formula	symmetry	system	theory	result
Al2Te3	Imm2	at 300 K	ML-r²SCAN	lattice thermal conductivity κ_pure of isotopically pure material 5.3 W/(m·K)
Sr3Ag2Fe2O5S2	I4/mmm	calculated at 300 K	ML-r²SCAN	lattice thermal conductivity κ_pure of isotopically pure material 1.46 W/(m·K)
Al4SiGeN6	Pnnm	-	ML-r²SCAN	average lattice thermal conductivity κL at room temperature without isotope scattering (Boltzmann transport equation, r2SCAN) 59 W/(m·K)
CoPdSe2O8	P-1	calculated at 300 K	ML-r²SCAN	lattice thermal conductivity κ_pure of isotopically pure material 3.6 W/(m·K)
strontium calcium sulfide (SrCa4S5)	C2/m	calculated at 300 K	ML-r²SCAN	lattice thermal conductivity κ_pure of isotopically pure material 9.0 W/(m·K)
Cs2MnCrAs2S8	Pnma	at 300 K	ML-r²SCAN	lattice thermal conductivity κ_pure of isotopically pure material 0.83 W/(m·K)
AlSiCN	Pca2_1	temperature: 300	ML-r²SCAN	average lattice thermal conductivity κL at room temperature without isotope scattering (Boltzmann transport equation, r2SCAN) 240 W/(m·K)
AgVO(AsO4)	P2_1/c	calculated at 300 K	ML-r2SCAN+U	lattice thermal conductivity κ_pure of isotopically pure material 2.10 W/(m·K)
WS3O	P2_12_12	-	ML-r2SCAN+rVV10	average lattice thermal conductivity κL at room temperature without isotope scattering (Boltzmann transport equation, r2SCAN) 7.6 W/(m·K)
Ag2MgGeTe4	I-4	temperature: 300	ML-r²SCAN	average lattice thermal conductivity κL at room temperature without isotope scattering (Boltzmann transport equation, r2SCAN) 0.98 W/(m·K)
Na2BeSiSe4	C2	-	ML-r²SCAN	average lattice thermal conductivity κL at room temperature without isotope scattering (Boltzmann transport equation, r2SCAN) 0.83 W/(m·K)
La2Zr2O7 pyrochlore	-	calculated at 300 K	ML-r²SCAN	lattice thermal conductivity κ_pure of isotopically pure material 2.34 W/(m·K)
bismuth gallium oxide (BiGaO3)	Pnma	-	ML-r²SCAN	average lattice thermal conductivity κL at room temperature without isotope scattering (Boltzmann transport equation, r2SCAN) 2.66 W/(m·K)
MnP4Te5	P-1	calculated at 300 K	ML-r2SCAN+rVV10	lattice thermal conductivity κ_pure of isotopically pure material 1.48 W/(m·K)
MgNbGeO4	Imma	calculated at 300 K	ML-r2SCAN+U	lattice thermal conductivity κ_pure of isotopically pure material 8.2 W/(m·K)
rubidium sodium arsenide (RbNa2As)	Pmmn	-	ML-r2SCAN+rVV10	average lattice thermal conductivity κL at room temperature without isotope scattering (Boltzmann transport equation, r2SCAN) 1.05 W/(m·K)